Approximate values from a learned model for materials that may not exist (not simulated directly)

- amorphous Sn40B31Si22Y7 oxide: ML-r2SCAN (remark: a learned potential made the glass) static dielectric constant 8.8
- amorphous Ge–As–Se (35 at.% Ge, 32 at.% As and 33 at.% Se): ML-r2SCAN (remark: a learned potential made the glass) static dielectric constant 16.7